# Approximate values from a learned model

We ran ML-r2SCAN+rVV10 on P-4m2 HgCdTe2(112) [zincblende (110)] on Fm-3m ZrN(100) (remark: this method failed a lab check) and found that its work of separation per unit area is 1.1 J/m^2.
We ran ML-HSE06 on Mg on the Cu site in CuTlPS3 (P21/c, monoclinic) (remark: further charges may be stable) and found that its acceptor level (0/1-) above E_v is 2.3 eV.
When sodium copper trifluoride (I4/mcm, tetragonal) is calculated with ML-HSE06, the optical dielectric constant is 2.3.
When the Ni2In/InAlP2(110) interface is calculated with ML-r2SCAN with HSE06 band edges (remark: this method failed a lab check), the φ_Bn is 1.1 eV.